Hf<sub>3</sub>Pt<sub>4</sub>Bi<sub>4</sub> [Immm] / ML-r²SCAN / electrical resistivity times electron MFP 31.8 ×10⁻¹⁶ Ω m²
Ta<sub>2</sub>RhW<sub>3</sub>Si<sub>4</sub> [P1] / ML-r²SCAN / electrical resistivity times electron MFP 26.9 ×10⁻¹⁶ Ω m²
TiMo2Cu [Ama2] / ML-r²SCAN / electrical resistivity times electron MFP 12.2 ×10⁻¹⁶ Ω m²
Co<sub>2</sub>Fe<sub>5</sub>Ir<sub>3</sub> [C2/m] / ML-r²SCAN / electrical resistivity times electron MFP 14.0 ×10⁻¹⁶ Ω m²
Zr<sub>3</sub>CN<sub>3</sub> [P2<sub>1</sub>/m] / ML-r²SCAN / electrical resistivity times electron MFP 29.5 ×10⁻¹⁶ Ω m²
La<sub>3</sub>Sn<sub>3</sub>Ag [C2/m] / ML-r²SCAN / electrical resistivity times electron MFP 57.5 ×10⁻¹⁶ Ω m²
Si8Tl2Sn [C2/m] / ML-r²SCAN / electrical resistivity times electron MFP 61.9 ×10⁻¹⁶ Ω m²
Tc4Pd3Zn [P-6m2] / ML-r²SCAN / electrical resistivity times electron MFP 9.0 ×10⁻¹⁶ Ω m²
Tb<sub>3</sub>Au<sub>2</sub>In<sub>3</sub> [P-62m] / ML-r²SCAN / electrical resistivity times electron MFP 17.9 ×10⁻¹⁶ Ω m²
PdPtAu<sub>6</sub> [P4/mmm] / ML-r²SCAN / electrical resistivity times electron MFP 10.3 ×10⁻¹⁶ Ω m²
Hf<sub>4</sub>InSnB<sub>2</sub> [P-6m2] / ML-r²SCAN / electrical resistivity times electron MFP 17.6 ×10⁻¹⁶ Ω m²
Sc<sub>3</sub>Fe<sub>4</sub>Al<sub>4</sub> [Immm] / ML-r²SCAN / electrical resistivity times electron MFP 20.9 ×10⁻¹⁶ Ω m²
Ba<sub>2</sub>Ta<sub>8</sub>Ga<sub>4</sub>Fe [F-43m] / ML-r²SCAN / electrical resistivity times electron MFP 24.9 ×10⁻¹⁶ Ω m²
NbFeIrPt [Pmmm] / ML-r²SCAN / electrical resistivity times electron MFP 14.9 ×10⁻¹⁶ Ω m²
Fe<sub>6</sub>Ni<sub>5</sub>Zn [Cmmm] / ML-r²SCAN / electrical resistivity times electron MFP 9.3 ×10⁻¹⁶ Ω m²
Hf<sub>4</sub>GaPN<sub>2</sub> [P-6m2] / ML-r²SCAN / electrical resistivity times electron MFP 22.0 ×10⁻¹⁶ Ω m²
Zn<sub>8</sub>PtAl<sub>2</sub> [C2/m] / ML-r²SCAN / electrical resistivity times electron MFP 12.3 ×10⁻¹⁶ Ω m²
Pt<sub>2</sub>Ag<sub>2</sub>Au<sub>3</sub> [C2/m] / ML-r²SCAN / electrical resistivity times electron MFP 12.8 ×10⁻¹⁶ Ω m²
Sr3AlGaGe2 [Cmcm] / ML-r²SCAN / electrical resistivity times electron MFP 42.7 ×10⁻¹⁶ Ω m²
Sr<sub>3</sub>Ni<sub>2</sub>Pt<sub>7</sub> [R-3m] / ML-r²SCAN / electrical resistivity times electron MFP 20.9 ×10⁻¹⁶ Ω m²
Ca<sub>3</sub>Ag<sub>4</sub>As<sub>4</sub> [C2/m] / ML-r²SCAN / electrical resistivity times electron MFP 75 ×10⁻¹⁶ Ω m²
Sr2Pd4CaSn [P-3m1] / ML-r²SCAN / electrical resistivity times electron MFP 14.8 ×10⁻¹⁶ Ω m²
Y2Sc4RhAu5 [P4/mmm] / ML-r²SCAN / electrical resistivity times electron MFP 12.6 ×10⁻¹⁶ Ω m²
Rb<sub>5</sub>PdNiO<sub>2</sub> [P4/mmm] / ML-r2SCAN+rVV10 / electrical resistivity times electron MFP 135 ×10⁻¹⁶ Ω m²